Surrogate-model predictions

According to ML-HSE06, the nearest-neighbour configuration of the K_i defect and one Na atom in place of a host Zr atom in monoclinic ZrO2 in P21/c has a binding energy with pair and constituents neutral of 5.84 eV.
According to ML-estimated HSE06, Nb on the Si sublattice directly beside C at a site normally held by Si in beta-Si3N4 in P63/m has a binding energy when E_F lies at mid-gap of 0.7 eV.
According to ML-predicted HSE06, Si on O's site next to a vacancy of Ga in crystalline InGaZnO4, with Ga and Zn ordered in rows has a binding energy (positive if they attract) (Fermi level at the valence band's top) of 5.51 eV.
According to ML-estimated HSE06, the F_Si substitutional defect in the first coordination shell of Sb at a site normally held by Si in Si-I has a binding energy with pair and constituents neutral of 1.78 eV.